About these data: all values are estimated by a machine-learned model of the named method and are neither calculated nor measured. Some random noise has been added.

The short answer is that the ML-r2SCAN dopant segregation energy (best interface site relative to the semiconductor interior, negative if the interface is preferred) for an interface between PtGe (MnP type) and Si(001) containing the S_i defect (remark: an idealized interface) is about -3.7 eV.
Our ML-HSE06 estimate of the interstitial-to-cluster binding energy for the Sb4V complex in Ge after capturing an interstitial H atom (remark: all defects neutral) is about 1.2 eV.
With the ML-r2SCAN functional, the dopant segregation energy for the Co (hcp)/Si(001) interface with the C interstitial (remark: an idealized interface) works out to -0.8 eV.
Evaluating the pair dissociation energy (energy needed to split the neutral pair into isolated neutral defects) for the nearest-neighbour pair of one Sb atom in place of a host Ge atom and interstitial Sc in SiGe with ML-HSE06 gives 0.3 eV.
For interstitial Cr at an interface site in the NbRh3/Si(001) stack (remark: an idealized interface), we find the ML-r2SCAN dopant segregation energy (positive if the dopant prefers the semiconductor interior to every interface site) to be -2.38 eV.
We report the ML-r2SCAN relaxed adhesion energy (work per area to split the interface, minimized over which surface keeps the impurity) for Co(0001) deposited over an amount of H equivalent to 0.62 ML on Al-ended γ-LiAlO2-type LiAlO2(101) (remark: not checked against measurements) as 0.6 J/m².
Q: What is the ML-HSE06 binding energy (drop in energy from two distant neutral defects to one neutral pair) for Sb at a site normally held by Ge with one Y atom in place of a host Ge atom as its nearest neighbour in SiGe? A: 1.1 eV.
Going by ML-HSE06, the full dissociation energy (cost of separating the cluster into a vacancy and individual dopants, all neutral) for a vacant site bordered by one Mg and three N in substitutional positions in Ge should be about 5.58 eV.
The segregation energy (dopant energy at the best interface site minus that inside the semiconductor) that ML-r2SCAN assigns to an interface between Pt and SiGe(110) containing the As-on-Si substitution (remark: an idealized interface) is about -1.1 eV.
Here the interfacial work of separation for the interface between Ba(110) and TiN(110) (rock salt structure) containing H at an areal density of 2.0 nm^-2 (remark: this method has passed no lab check, and failed one on pairs that react) is given by ML-r2SCAN+rVV10 as 2.4 J/m2.
Turning to a layer of W(110) on a substrate of rhombohedral perovskite-type LaAlO3(10-14) with Mg at 9.9 atoms per nm² sandwiched between them (remark: not checked against measurements), the ML-r2SCAN work of separation (relaxed separated slabs minus the joined interface, per unit area, with the impurity on its preferred side) amounts to 1.12 J/m2.
